Rough figures, taken from calculations and perturbed at random

| compound | space group | system | functional | remark | result |
|---|---|---|---|---|---|
| boron nitride | F-43m | B vacancy neighboring O on the N site | approximate HSE06 | - | binding energy (energy released on pairing) for (O_N-V_B)^{+1} formed from O_N^{+1} + V_B^{0} 1.12 eV |
| monoclinic HfO2 | P21/c | Al on Hf's site next to interstitial H | approximate HSE06 | - | (0/-2) CTL above the VBM 4.57 eV |
| rutile titanium(IV) oxide | P42/mnm | Mg on the Ti site neighboring Al on the Ti site | approximate HSE06 | sensitive to the host's soft mode; the host may rearrange around Al_Ti–Mg_Ti(+1) | binding energy (energy released on pairing) for (Al_Ti-Mg_Ti)^{+1} formed from Al_Ti^{+1} + Mg_Ti^{0} 0.51 eV |
| rock-salt magnesium monoxide | - | magnesium divacancy | approximate HSE06 | v_Mg–v_Mg(-4) may not be converged | binding energy (energy released on pairing) for EF = Ev + Eg/2 -1.53 eV |